{"formula": "amorphous Si0.27Sb0.09Te0.08S0.56", "xc": "ML-r2SCAN+D3", "remark": "a learned potential made the glass", "predicted E_g excluding tail states [eV]": 2.29}
{"formula": "amorphous Ge0.14As0.17Se0.69", "xc": "ML-HSE06", "remark": "a learned potential made the glass", "predicted E_g excluding tail states [eV]": 2.34}